Neural-network predictions (not simulated directly).

At the ML-r2SCAN+rVV10 with HSE06 band edges level, Pd3Sn(110)/InF3(0001) (remark: this method failed a lab check) shows a Schottky barrier to the conduction band of 1.4 eV.
At the ML-r2SCAN+rVV10 with HSE06 band edges level, Pm-3m MgAg(100) on P-4m2 Ga2AsP(001) [zincblende (100)], fit 4 (remark: this method failed a lab check) shows a Schottky barrier to the conduction band of 1.1 eV.
At the ML-r2SCAN+rVV10 with HSE06 band edges level, SrPd5(0001)/cubic ZrO2(111) (remark: this method failed a lab check) shows a Schottky barrier to the conduction band of 1.6 eV.
At the ML-r2SCAN+rVV10 with HSE06 band edges level, ZrB2(11-20)/Nd2O2Se(0001) (remark: this method failed a lab check; 4f levels left out) shows a Schottky barrier to the conduction band of 1.0 eV.